These calculated values have been blurred a little, so none is exact.

The short answer is that the approximate HSE association energy for (Al(Si)–C(Si))[0] formed from Al(Si)[0] + C(Si)[0] (isolated defects minus complex) for antisite C on the Si sublattice paired with an Al-for-Si substitution in 4H-silicon carbide is about 0.2 eV.
The approximate PBE0 prediction for the association energy for (O(N)–V(B))[2-] formed from O(N)[+] + V(B)[3-] (isolated defects minus complex) of O on N's site next to a vacancy of B in h-BN (P63/mmc) (remark: v_B(-3) may not be converged; v_B can rearrange into a lower defect) is about 5.50 eV.
In this work, the association energy for Fermi level at the host's own trapped hole's level (isolated defects minus complex) for La on Sr's site next to Sc on Ti's site in tetragonal SrTiO3 (I4/mcm) (remark: sensitive to the host's soft mode; the perfect host can distort, which the reference lacks) at the approximate HSE level is about -0.3 eV.
The association energy for (B(Be)–V(O))[+] formed from B(Be)[+] + V(O)[0] (isolated defects minus complex) obtained with approximate HSE for an O monovacancy paired with a B-for-Be substitution in wurtzite beryllia (remark: B_Be–v_O can rearrange into a lower defect) is 0.2 eV.
What does approximate r²SCAN give for the association energy for (Sn(Ge)–F(i))[-] formed from Sn(Ge)[0] + F(i)[-] (isolated defects minus complex) of F in an interstitial position paired with a Sn-for-Ge substitution in zinc-blende Si0.5Ge0.5 (ordered arrangement of the alloy atoms) (remark: Sn_Ge(0) can rearrange into a lower defect; F_i can rearrange into a lower defect)? -0.17 eV.
Modelling a Li-for-Be substitution paired with a B-for-Be substitution in wurtzite beryllia with approximate HSE, one finds that the association energy for (B(Be)–Li(Be))[0] formed from B(Be)[+] + Li(Be)[-] (isolated defects minus complex) is about 0.5 eV.
For a Na-for-Zn substitution paired with an Ag-for-Zn substitution in sphalerite (zinc sulphide) (remark: the host may rearrange around Ag_Zn–Na_Zn(+1)), the approximate HSE association energy for p-type limit, E_F = E_v (isolated defects minus complex) is 0.5 eV.
According to approximate r²SCAN, the association energy for (C(N)–C(Si))[-] formed from C(N)[-] + C(Si)[0] (isolated defects minus complex) for a C-for-Si substitution paired with a C-for-N substitution in β-silicon nitride equals about 1.16 eV.
Approximate HSE | a Li-for-Be substitution paired with a B-for-Be substitution in wurtzite beryllia (P63mc) (remark: B_Be–Li_Be(-6) can rearrange into a lower defect; some electrons of B_Be–Li_Be(-6) may be the host's own; B_Be–Li_Be(-6) may not be converged; B_Be(-4) can rearrange into a lower defect; B_Be(-4) may not be converged) | association energy for (B(Be)–Li(Be))[6-] formed from B(Be)[4-] + Li(Be)[-] + e⁻ (isolated defects minus complex) | about -2.1 eV
The association energy for n-type limit, E_F = E_c (isolated defects minus complex) that approximate HSE assigns to a Zn-for-In substitution paired with a N-for-P substitution in indium(III) phosphide is about -0.6 eV.
The entry for H in an interstitial position paired with a Sc-for-Zr substitution in monoclinic zirconium dioxide (P21/c) records the approximate PBE0 association energy for (Sc(Zr)–H(i))[2-] formed from Sc(Zr)[-] + H(i)[-] (isolated defects minus complex) as about 0.46 eV.
Next is C on Si's site next to C on Si's site in α-quartz SiO2 (P3221) (remark: the host may rearrange around C_Si–C_Si(-2); some electrons of C_Si–C_Si(-2) may be the host's own; some electrons of C_Si(-2) may be the host's own; the host may rearrange around C_Si(-2)), where approximate HSE puts the association energy for (C(Si)–C(Si))[2-] formed from C(Si)[2-] + C(Si)[0] (isolated defects minus complex) at 1.56 eV.
For the association energy for (N(O)–V(O))[-] formed from N(O)[-] + V(O)[0] (isolated defects minus complex) for N on O's site next to a vacancy of O in HfZrO4 (Pc, an ordered alloy) (remark: a level of N_O–v_O may be missing), the approximate HSE value is about 0.51 eV.
The approximate r²SCAN value of the association energy for (La(Al)–V(O))[+] formed from La(Al)[0] + V(O)[+] (isolated defects minus complex) for an O monovacancy paired with a La-for-Al substitution in sapphire (aluminum oxide) is 1.90 eV.
Next is Sc on Hf's site next to a vacancy of O in HfZrO4 (Pc, an ordered alloy), where approximate HSE puts the association energy for n-type limit, E_F = E_c (isolated defects minus complex) at -0.3 eV.
Question: For a La-for-Zr substitution paired with a La-for-Hf substitution in monoclinic ordered Hf0.5Zr0.5O2 (Pc, ordered arrangement of the alloy atoms), what is the association energy for (La(Hf)–La(Zr))[0] formed from La(Hf)[0] + La(Zr)[0] (isolated defects minus complex) in approximate HSE? Answer: 0.72 eV.
As for H in an interstitial position paired with a Si-for-Ga substitution in gallium(III) arsenide, the association energy for (Si(Ga)–H(i))[0] formed from Si(Ga)[+] + H(i)[-] (isolated defects minus complex) with approximate r²SCAN comes out at about 1.2 eV.
